Formula & Space group & System & Functional & Remark & Result \\
\hline
amorphous 55.1SiO$_2$·20.3Y$_2$O$_3$·18.8Ta$_2$O$_5$·5.8Al$_2$O$_3$ & - & - & ML-r2SCAN meta-GGA & a learned potential made the glass & formation energy -3.19 eV per atom \\
Pb$_{0.5}$Sr$_{0.5}$GeO$_3$/Ca$_{0.5}$Pb$_{0.5}$Hf$_{0.25}$Ge$_{0.75}$O$_3$, (001) orientation, at the in-plane lattice constant of SrTiO$_3$ & - & - & an ML model of a dielectric-dependent hybrid with spin–orbit coupling & this method failed a lab check & conduction-band edge of the second layer above that of the first layer 2.45 eV \\
orthorhombic CaAg(001)/hexagonal MoSe$_2$(0001) interface & - & - & ML-r2SCAN+rVV10 with HSE06 band edges & this method failed a lab check & E$_c$ − E$_F$ at the interface 0.42 eV \\
orthorhombic Cu$_3$LaSi & Cmcm & (001) facet & an ML model of the study of adsorption in HSE06+D4 (starting from r2SCAN's structures) & - & E$_{ads}$ of HCOO (HSE06+D4) -3.32 eV \\
cubic GaMg & Pm$\bar{3}$m & - & ML-r2SCAN meta-GGA & - & resistivity ρ at 300 K 7.7 μΩ·cm \\
orthorhombic Ge$_2$ON$_2$(110) on an orthorhombic SrF$_2$(110) substrate & - & - & ML-r2SCAN+rVV10 & this method failed a lab check & separation work 1.11 J/m2 \\
orthorhombic IrTiY$_2$O$_7$ & Pmm2 & - & ML-HSE06 hybrid DFT & - & electronic part of the relative permittivity (ε$_{el}$) 5.64 \\
Sb(0001) on a Ta$_3$N$_5$(110) substrate & - & - & ML-r2SCAN+rVV10 with HSE06 band edges & - & E$_c$ − E$_F$ at the interface 0.56 eV \\